Machine-learned estimates follow: all values approximate what the named method would give, and none is a calculation or measurement. Some random noise has been added.

For zirconium (0001) on Ti-terminated titanium diboride (0001) with nitrogen at 4.9 atoms per nm² where the two meet (remark: not checked against measurements), the relaxed separation work at the ML-predicted DFT-r2SCAN level of theory is 4.4 J m⁻².
If ML-predicted r2SCAN+rVV10 is used for rock salt-type tantalum nitride (110) covered first with 0.88 ML of chromium and then with thallium (0001) (remark: this method has passed no lab check, and failed one on pairs that react), the resulting interfacial work of separation (both surfaces relaxed, impurity retained by the one that binds it more strongly) is 1.91 J m⁻².
Result for an interface holding 10.1 atoms of sulfur per square nanometre between ruthenium (0001) and calcium fluoride (111) (remark: not checked against measurements), ML-predicted DFT-r2SCAN level, impurity-modified work of separation: 0.0 J m⁻².
For the film-substrate work of separation (including relaxation, with the impurity remaining on the surface where it is more stable) for the strontium (001)-on-Ti-terminated pentatitanium trisilicide (0001) interface carrying 7.7 fluorine atoms per square nanometre (remark: not checked against measurements), the ML-predicted DFT-r2SCAN value is 1.1 J m⁻².
